Values estimated by a neural network for known or invented materials:

an ML model of the study of a defect (r2SCAN, against HSE06's band edges) run on GeSiTe4 [I-4, no. 82], I_Te center (remark: further charges may be stable) finished: E_form (mid-gap Fermi level, growth conditions favoring the defect) = 1.38 eV
ML-r2SCAN+rVV10 run on C4H10Sb [P-1] finished: hole effective mass m_p* = 1.56 mₑ
ML-r2SCAN+U run on Rb2SnF6 [P6_3mc, no. 186] (remark: without LO-TO splitting) finished: highest Γ-point phonon frequency = 584 cm^-1
ML-DFT-HSE06 run on CdZnGa3As3S2 [Cm], Cr on Ga's site (remark: further charges may be stable) finished: (0/-) CTL above the VBM = 0.76 eV
ML-DFT-HSE06 run on Al7GeIrO8 [F-43m], Ir vacancy (remark: further charges may be stable) finished: (+/0) CTL above the VBM = 2.44 eV
ML-DD-RSH-CAM run on Tl2CuCdScTe4 [R3m], Cd vacancy (remark: further charges may be stable) finished: (0/-) CTL above the VBM = 0.00 eV
ML-r2SCAN with HSE06's shift run on amorphous Ti77N15Bi8 oxide (remark: a learned potential made the glass; this method failed a lab check) finished: estimated optical band gap E_g from the Tauc plot = 3.79 eV
ML-r2SCAN with HSE06's shift run on amorphous Li43B30Si27 oxide (remark: a learned potential made the glass; this method failed a lab check) finished: estimated optical band gap E_g from the Tauc plot = 6.95 eV
ML-HSE06 + spin-orbit coupling run on Zn0.75Mg0.25Se0.375Te0.625/Al0.5In0.5P heterojunction (substrate: GaAs(001)) (remark: this method failed a lab check) finished: conduction band lineup (In0.5Al0.5P measured from Zn0.75Mg0.25Se0.375Te0.625) = -0.26 eV
an ML model of a dielectric-dependent hybrid + spin-orbit coupling run on BiAl0.75Sc0.25O3/KNbO3 on Y0.5Bi0.5ScO3(001) (remark: this method failed a lab check) finished: valence band lineup (BiAl0.75Sc0.25O3 measured from KNbO3) = 0.45 eV
ML-r2SCAN+rVV10 with HSE06 band edges run on C2/m As2Te3(001) on Fm-3m Ar(100) finished: valence band lineup (As2Te3 measured from Ar) = 6.11 eV
ML-r2SCAN+rVV10, without spin-orbit coupling, over all directions run on Cs3TlBr6 [P2_1/c, no. 14] finished: electron effective mass = 1.10 mₑ
ML-r2SCAN+rVV10 run on CdCoTe2 [P-4m2] (remark: without LO-TO splitting) finished: highest Γ-point phonon frequency = 191 cm^-1
ML-DFT-r2SCAN run on MoOs/HfO2 gate stack, with 4.5 O/nm² at the interface (remark: a learned potential made the glass; this method failed a lab check) finished: effective work function = 4.54 eV
ML-DFT-r2SCAN run on Sr2Cu3PtGe4 [P-4m2] finished: G-modulus = 35.8 GPa
ML-DFT-r2SCAN run on Ba2TiGe3Pb2O12 [P-1, no. 2] finished: high-frequency relative permittivity = 4.03
ML-DFT-r2SCAN run on Pt, dilute-limit Co incorporation finished: dissolution energy from the elemental solute = -0.65 eV
ML-DFT-HSE06 run on Ba2SrCaSi2O8 [Ibam, no. 72] finished: estimated bandgap energy = 6.26 eV
ML-DFT-r2SCAN run on LaMg2AuIn [I4mm, no. 107] finished: compression modulus = 60 GPa
ML-DFT-r2SCAN run on thoreaulite (SnTa2O6), neutral V_Ta center, at the Ta-rich extreme finished: defect formation energy = 11.33 eV
ML-HSE06 + spin-orbit coupling run on AlP0.25As0.75/Mg0.125Zn0.875Se heterojunction (substrate: GaAs(001)) (remark: this method failed a lab check) finished: conduction band lineup (Zn0.875Mg0.125Se measured from AlAs0.75P0.25) = -0.02 eV
ML-DFT-HSE06 run on amorphous Mg0.42Si0.38La0.2O1.229N0.168 (remark: a learned potential made the glass) finished: estimated E_gap (incl. tail states) = 4.52 eV
ML-DFT-r2SCAN run on Ba2RhAu [Amm2] finished: estimated bandgap energy = 0.00 eV
ML-r2SCAN+rVV10 run on amorphous 37.8Al2O3·51.9HfO2·10.4Li2O (remark: a learned potential made the glass) finished: elastic modulus = 141 GPa